compound; space group; method; VBM depth below vacuum [eV]
Th₂TiN₄(110); Cmce, #64; ML-r²SCAN+rVV10; 4.07
As₂O₅(001); P2₁/c, #14; ML-r2SCAN; 9.17